Estimates, from a fitted model

# ML-estimated high-frequency dielectric constant; ML-estimated hardness [GPa]; ML-estimated bandgap [electron-volts]
Ba3As2 | 9.6 1.73 0.85
BaSiV2O8 | 3.74 6.3 2.82
Sc6Ni(SiSe7)2 | 7.7 3.67 1.14
Pb3C2I2Br12 | 4.71 0.61 2.86
NaSn2As3O12 | 2.95 5.7 3.80
YSc3O6 | 4.02 11.6 5.76
K4Zn2TcCl12 | 2.92 1.01 2.54
Co0.469Rh0.201Se2 | 16.9 4.58 0.62
CeS1.8O0.2 | 7.3 4.15 1.89
Zr2Mg4Ge5O18 (Cccm) | 3.10 8.7 5.48
KInO2 (Pna21) | 3.15 3.24 3.49
TlLaS2 | 6.5 1.39 2.46
WS2O7 | 3.53 3.00 3.50
Fe1.955As0.0067P0.0203O3 (R-3c, #167) | 6.7 8.3 2.21
Ag9Sb13S24 | 9.6 0.76 1.74
RbTa2BiO7 | 4.88 6.0 3.32
Sr2Mg2BF11 | 1.90 2.73 10.12
MgAg2SiSe4 | 5.8 1.86 2.50
Pb1.83Ni0.07As1.93O6.39 | 4.03 2.74 3.74
Gd6Ge2S3O10 | 4.89 6.5 3.49
Cs2Se | 3.83 0.401 3.26
Ho0.6Sm0.4FeO3 | 5.2 9.3 1.94
Ge2Sb2O4Se | 7.1 3.07 1.99
Ba2Zn2Fe12O22 | 4.93 7.7 1.85